At the ML-r2SCAN meta-GGA level, YbAl3CrO9 (space group Aea2) (remark: without LO-TO splitting) shows a top optical phonon of 1000 cm-1.
According to ML-r²SCAN+U, Ba8As8O21 (space group P-6m2) (remark: without LO-TO splitting) has a top optical phonon of 850 cm-1.
According to ML-r²SCAN+U, Sr2MnO4 (space group I4/mmm) (remark: without LO-TO splitting) has a top optical phonon of 559 cm-1.
At the ML-r2SCAN meta-GGA level, SrMoWN2O3 (space group P-1) (remark: without LO-TO splitting) shows a top optical phonon of 874 cm-1.
At the ML-r²SCAN+rVV10 level, KYbS2 (space group P-62m) (remark: without LO-TO splitting) shows a top optical phonon of 278 cm-1.
At the ML-r2SCAN meta-GGA level, KMn2In4PH2O9 (space group P-1) (remark: without LO-TO splitting) shows a top optical phonon of 2731 cm-1.
According to ML-r2SCAN meta-GGA, Co3GeO5 (space group P63mc) (remark: without LO-TO splitting) has a top optical phonon of 753 cm-1.
At the ML-r²SCAN+U level, CaNi(SO4)2 (space group P-1) (remark: without LO-TO splitting) shows a top optical phonon of 1233 cm-1.
According to ML-r²SCAN+rVV10, K2CeScS4 (space group P2/m) (remark: without LO-TO splitting) has a top optical phonon of 305 cm-1.
According to ML-r2SCAN meta-GGA, La4Si2AsO8Cl (space group P21/m) (remark: without LO-TO splitting) has a top optical phonon of 947 cm-1.
According to ML-r2SCAN meta-GGA, Pr2(SeO4)3 (space group P1) (remark: without LO-TO splitting) has a top optical phonon of 963 cm-1.
At the ML-r2SCAN meta-GGA level, CsRb2Ca2F7 (space group I4/mmm) (remark: without LO-TO splitting) shows a top optical phonon of 434 cm-1.
According to ML-r²SCANh, Ca10La3Ce2Sb3Pt2O30 (space group P2) (remark: without LO-TO splitting) has a top optical phonon of 721 cm-1.
According to ML-r2SCAN meta-GGA, Pr4NS3Cl3 (space group P63mc) (remark: without LO-TO splitting) has a top optical phonon of 514 cm-1.
At the ML-r²SCAN+rVV10 level, LaGdO2Br2 (space group P4mm) (remark: without LO-TO splitting) shows a top optical phonon of 491 cm-1.
At the ML-r2SCAN meta-GGA level, La2B3Sb3Mo2O18 (space group P-1) (remark: without LO-TO splitting) shows a top optical phonon of 1305 cm-1.